Learned estimates of DFT results for real and hypothetical materials (not calculations).

Crystal  Theory  Unrelaxed interfacial cleavage energy [J/m2]
monolayer Bi2Te3 on TiN(110)  ML-r²SCAN+rVV10  1.44
PdBi2/1L-BiOI contact  ML-r²SCAN+rVV10  0.29
NbSe2/1L-WS2 contact  ML-r²SCAN+rVV10  0.30
monolayer HfSe2 on Zn(0001)  ML-r²SCAN+rVV10  0.49
Os(0001)/1L-BiOI contact  ML-r²SCAN+rVV10  0.67
CoSi2(111)/1L-PbI2 contact  ML-r²SCAN+rVV10  0.25
monolayer HfSe2 on RhTe2  ML-r²SCAN+rVV10  0.28
monolayer Sb2Te3 on NiSi2(110)  ML-r²SCAN+rVV10  0.56
monolayer antimonene on NiAl(110)  ML-r²SCAN+rVV10  1.08
Sb(0001)/1L-phosphorene contact  ML-r²SCAN+rVV10  0.31
NbSe2/1L-HfSe2 contact  ML-r²SCAN+rVV10  0.26
monolayer α-In2Se3 (octahedral In down) on Ir(110)  ML-r²SCAN+rVV10  2.52
AuIn2(111)/1L-Sb2Te3 contact  ML-r²SCAN+rVV10  0.51
monolayer phosphorene on Mo(111)  ML-r²SCAN+rVV10  5.60
monolayer h-BN on TiTe2  ML-r²SCAN+rVV10  0.25
Ir(110)/1L-MoSi2N4 contact  ML-r²SCAN+rVV10  0.77